Estimates for ideal, clean interfaces

| Formula | Theory | Work of separation [J/m²] |
|---|---|---|
| film of bct In(101) on NaCl-type HoAs(100) | surrogate r²SCAN+rVV10 | 0.91 |
| film of cubic PrH2(111) on hexagonal Ru(10-10) | surrogate r²SCAN+rVV10 | 3.33 |